{"compound": "Y3Gd5O12", "space_group": "Ia-3d", "system": "Mg on Y's site", "method": "ML-HSE06", "remark": "further charges may be stable", "charge-state transition level (0/+1) referenced to the VBM [eV]": 0.7}
{"compound": "BaGaN", "space_group": "Cmcm, #63", "method": "ML-r2SCAN", "plasma frequency [eV]": 1.5}